Compound & Symmetry & Functional & Result \\
\hline
V$_{14}$ScLa$_7$Na$_7$O$_{35}$F$_8$ & C2, #5 & ML-r2SCAN meta-GGA & bulk resistivity at room temperature 99 μΩ cm \\
BaBe2(PO4)2 & P-31c & ML-r2SCAN meta-GGA & predicted band gap 6.44 eV \\